{"formula": "NaAu(IO3)4", "sg": "P1, triclinic", "case": "H interstitial", "xc": "ML-HSE06", "remark": "further charges may be stable", "transition level ε(0/-1) measured down from the CBM [eV]": 0.66}
{"formula": "NaCu2NbSe4", "sg": "Ama2", "case": "Mn on Nb's site", "xc": "ML-HSE06", "remark": "further charges may be stable", "transition level ε(0/-1) measured down from the CBM [eV]": 1.36}
{"formula": "ZnS (zinc sulfide)", "sg": "R3m, rhombohedral", "case": "missing S atom", "xc": "ML-DD-RSH-CAM", "remark": "further charges may be stable", "transition level ε(0/-1) measured down from the CBM [eV]": 0.56}
{"formula": "Ba2GeO4", "sg": "P21/c", "case": "K on Ba's site", "xc": "ML-HSE06", "remark": "further charges may be stable", "transition level ε(0/-1) measured down from the CBM [eV]": 4.77}
{"formula": "Cs2ZnSb(SH)S3", "sg": "P-1, triclinic", "case": "N-on-S substitution", "xc": "ML-r2SCAN with HSE06 band edges", "remark": "further charges may be stable", "transition level ε(0/-1) measured down from the CBM [eV]": 2.23}
{"formula": "K5Rb5Mg6As10P2", "sg": "P1, triclinic", "case": "missing K atom", "xc": "ML-HSE06", "remark": "further charges may be stable", "transition level ε(0/-1) measured down from the CBM [eV]": 1.07}
{"formula": "SrSnF6", "sg": "R-3", "case": "F vacancy", "xc": "ML-r2SCAN with HSE06 band edges", "remark": "further charges may be stable", "transition level ε(0/-1) measured down from the CBM [eV]": 2.02}
{"formula": "GeSe", "sg": "Pnma", "case": "As on Ge's site", "xc": "ML-r2SCAN+rVV10 with HSE06 band edges", "remark": "further charges may be stable", "transition level ε(0/-1) measured down from the CBM [eV]": 0.31}
{"formula": "Ca4Mg6Zn5Ge5Te12Se8", "sg": "I-4m2, tetragonal", "case": "Mg on the Zn site", "xc": "ML-r2SCAN+rVV10 with HSE06 band edges", "remark": "further charges may be stable", "transition level ε(0/-1) measured down from the CBM [eV]": 0.01}
{"formula": "DyBi2O4I", "sg": "P4/mmm, tetragonal", "case": "Ca-on-Dy substitution", "xc": "ML-HSE06", "remark": "further charges may be stable; 4f levels left out", "transition level ε(0/-1) measured down from the CBM [eV]": 2.08}
{"formula": "Mg2BrI3", "sg": "R-3m, rhombohedral", "case": "Te-on-I substitution", "xc": "ML-DD-RSH-CAM", "remark": "further charges may be stable", "transition level ε(0/-1) measured down from the CBM [eV]": 3.54}
{"formula": "InAlN2", "sg": "P-42m, tetragonal", "case": "Mg-on-In substitution", "xc": "ML-DD-RSH-CAM", "remark": "further charges may be stable", "transition level ε(0/-1) measured down from the CBM [eV]": 2.11}
{"formula": "BaAsSe3", "sg": "P2_1/c, monoclinic", "case": "N-on-Se substitution", "xc": "ML-r2SCAN+rVV10 with HSE06 band edges", "remark": "further charges may be stable", "transition level ε(0/-1) measured down from the CBM [eV]": 1.47}
{"formula": "KCoPt2O6", "sg": "P-31m, trigonal", "case": "Ti-on-K substitution", "xc": "ML-DD-RSH-CAM", "remark": "further charges may be stable", "transition level ε(0/-1) measured down from the CBM [eV]": 0.93}
{"formula": "Pb3BiAuSeS4", "sg": "Cm, monoclinic", "case": "Pb on the Au site", "xc": "ML-r2SCAN with HSE06 band edges", "remark": "further charges may be stable", "transition level ε(0/-1) measured down from the CBM [eV]": 0.17}
{"formula": "Sr2ScGaS5", "sg": "Cmc2_1, orthorhombic", "case": "Sn-on-Ga substitution", "xc": "ML-r2SCAN with HSE06 band edges", "remark": "further charges may be stable", "transition level ε(0/-1) measured down from the CBM [eV]": 0.82}
{"formula": "ZnSnSbP", "sg": "I2_12_12_1, orthorhombic", "case": "Co-on-Zn substitution", "xc": "ML-r2SCAN with HSE06 band edges", "remark": "further charges may be stable", "transition level ε(0/-1) measured down from the CBM [eV]": 0.17}
{"formula": "Y3AgGeO7", "sg": "P6_3, hexagonal", "case": "missing Ag atom", "xc": "ML-r2SCAN with HSE06 band edges", "remark": "further charges may be stable", "transition level ε(0/-1) measured down from the CBM [eV]": 3.03}
{"formula": "Be2GeSiAs4", "sg": "I-4, tetragonal", "case": "Li-on-Ge substitution", "xc": "ML-r2SCAN with HSE06 band edges", "remark": "further charges may be stable", "transition level ε(0/-1) measured down from the CBM [eV]": 1.04}
{"formula": "La3AuSnS7", "sg": "P6_3, hexagonal", "case": "La on the Au site", "xc": "ML-r2SCAN+rVV10 with HSE06 band edges", "remark": "further charges may be stable", "transition level ε(0/-1) measured down from the CBM [eV]": 0.41}
{"formula": "BaSr3O4", "sg": "Cmmm, orthorhombic", "case": "C-on-O substitution", "xc": "ML-r2SCAN with HSE06 band edges", "remark": "further charges may be stable", "transition level ε(0/-1) measured down from the CBM [eV]": 1.16}
{"formula": "PdGeO4", "sg": "C2/m, monoclinic", "case": "N-on-O substitution", "xc": "ML-r2SCAN+rVV10 with HSE06 band edges", "remark": "further charges may be stable", "transition level ε(0/-1) measured down from the CBM [eV]": 0.91}
{"formula": "Li3Zn4NbS8", "sg": "P-4, tetragonal", "case": "missing Zn atom", "xc": "ML-HSE06", "remark": "further charges may be stable", "transition level ε(0/-1) measured down from the CBM [eV]": 1.63}
{"formula": "Mg2RhH5", "sg": "P4/nmm", "case": "Ge on H's site", "xc": "ML-HSE06", "remark": "further charges may be stable", "transition level ε(0/-1) measured down from the CBM [eV]": 0.92}